Rough figures, taken from calculations and perturbed at random

approximate HSE gives a N dopant on an O site next to a missing O atom (N_O–v_O) in rock-salt MgO a binding energy for (N_O-v_O)•• from N_O× + v_O•• (> 0 is attractive) of 0.63 eV.
approximate HSE predicts that an Al dopant on a Hf site next to a Ta dopant on a Hf site (Al_Hf–Ta_Hf) in monoclinic HfO₂ (P2₁/c, no. 14) has a binding energy for (Al_Hf-Ta_Hf)′′ from Al_Hf′ + Ta_Hf′ (> 0 is attractive) of -0.09 eV.
approximate HSE gives a Sr dopant on a La site next to a missing O atom (Sr_La–v_O) in rhombohedral LaAlO₃ (R-3c, no. 167) a (0/+) CTL above the VBM of 3.86 eV.
approximate HSE gives an Y dopant on an Al site next to a missing N atom (Y_Al–v_N) in wurtzite AlN a binding energy for (Y_Al-v_N)•• from Y_Al× + v_N•• (> 0 is attractive) of 0.92 eV.
approximate HSE predicts that Al migration by the interstitial mechanism in SiC (P63mc) (4H, charge +3) has an E_mig within the (0 0 1) plane of 2.17 eV.
approximate HSE gives Sn on Si's site next to Te on Si's site in diamond cubic Si (Fd-3m) a binding energy for n-type limit, E_F = E_c (> 0 is attractive) of -0.37 eV.
approximate HSE predicts that an As-on-Ga antisite next to a Zn dopant on a Ga site (As_Ga–Zn_Ga) in ZB GaAs has a binding energy for neutral pair from neutral constituents (> 0 is attractive) of 1.07 eV.
approximate HSE predicts that Sb interstitial migration in LiTaO₃ (R3c, no. 161) (rhombohedral, q=+3) has an E_mig within the (0 0 1) plane of 4.31 eV.
approximate HSE gives a F dopant on an O site next to a Zr dopant on a La site (F_O–Zr_La) in A-La₂O₃ (remark: a level of F_O–Zr_La(-2) may be missing) a binding energy for (F_O-Zr_La)′′ from F_O′ + Zr_La′ (> 0 is attractive) of 0.62 eV.
approximate HSE predicts that Zr on Si's site next to a vacancy of Si in α-quartz SiO2 (P3221) (remark: Zr_Si–v_Si(-2) can rearrange into a lower defect; Zr_Si–v_Si(-2) may not be converged; Zr_Si–v_Si can rearrange into a lower defect) has a (2-/-) CTL below the CBM of 1.87 eV.
approximate r²SCAN gives Li interstitial migration in Sc₂O₃ (Ia-3, no. 206) (bixbyite, q=+1) a barrier to long-range migration in three dimensions of 0.69 eV.
approximate HSE gives a C dopant on an O site next to the H interstitial (C_O–Hᵢ) in HfZrO₄ (Pc, no. 7) (compositionally ordered alloy) a (3-/-) CTL above the VBM of 4.14 eV.
approximate HSE predicts that S migration by the vacancy mechanism in GeO2 (P42/mnm) (rutile, on O's site, paired with a vacancy of O, charge +2) has an E_mig within the (0 0 1) plane of 2.24 eV.
approximate HSE gives a P dopant on a Si site next to a Ti dopant on a Si site (P_Si–Ti_Si) in β-Si₃N₄ a binding energy for (P_Si-Ti_Si)× from P_Si• + Ti_Si′ (> 0 is attractive) of 1.1 eV.
approximate HSE predicts that a Mn dopant on a Ga site next to a P dopant on a N site (Mn_Ga–P_N) in α-GaN has a (0/+) CTL above the VBM of 1.29 eV.
approximate HSE gives a Mg dopant on a Ti site next to a Sc dopant on a Ti site (Mg_Ti–Sc_Ti) in tetragonal SrTiO₃ (remark: sensitive to the host's soft mode; the perfect host can distort, which the reference lacks; Mg_Ti–Sc_Ti(0) has rearranged away from the named sites; the host may rearrange around Mg_Ti–Sc_Ti(0); the host may rearrange around Mg_Ti(0)) a binding energy for (Mg_Ti-Sc_Ti)× from Mg_Ti× + Sc_Ti′ + h⁺ (> 0 is attractive) of 0.24 eV.
approximate HSE predicts that the As–vacancy pair (As_C–v_C) in diamond (C) has a binding energy for (As_C-v_C)′ from As_C• + v_C′′ (> 0 is attractive) of 10.74 eV.
approximate HSE predicts that a C dopant on a N site next to a Si dopant on a B site (C_N–Si_B) in h-BN (P6₃/mmc, no. 194) has a binding energy for neutral pair from neutral constituents (> 0 is attractive) of 1.85 eV.
approximate HSE predicts that a C dopant on an O site next to a Zr dopant on an Al site (C_O–Zr_Al) in alpha-Al₂O₃ has a binding energy for (C_O-Zr_Al)•• from C_O• + Zr_Al• (> 0 is attractive) of 0.17 eV.
approximate HSE predicts that a C dopant on a S site next to a W dopant on a Mo site (C_S–W_Mo) in 2H-MoS₂ has a binding energy for E_F = E_v + E_g/2 (> 0 is attractive) of -0.21 eV.
approximate HSE gives a N dopant on an O site next to a Sr dopant on a Zr site (N_O–Sr_Zr) in monoclinic ZrO₂ a binding energy for (N_O-Sr_Zr)′′′ from N_O′ + Sr_Zr′′ (> 0 is attractive) of -0.65 eV.
approximate r²SCAN gives vacancy-assisted diffusion of substitutional Se on P sites in GaP (F-43m, no. 216) (zinc-blende, q=+2) (remark: The guest and the vacancy have formal charges of one sign, so they may repel, and be kept together only by the definition; The lowest form's or the saddle's largest moves, in the smaller cell and then in HSE06, add up to over 0.8 Å, so HSE06's value is less sure) a barrier to long-range migration in three dimensions of 2.88 eV.
approximate HSE gives a Si dopant on an In site next to a Si dopant on an In site (Si_In–Si_In) in bixbyite In₂O₃ (Ia-3, no. 206) a binding energy for E_F = E_v + E_g/2 (> 0 is attractive) of 0.61 eV.
approximate HSE gives Al on Zn's site next to Cl on Te's site in ZnTe (F-43m) (remark: the host may rearrange around Al_Zn–Cl_Te(0); Al_Zn–Cl_Te can rearrange into a lower defect) a (0/2+) CTL above the VBM of 1.53 eV.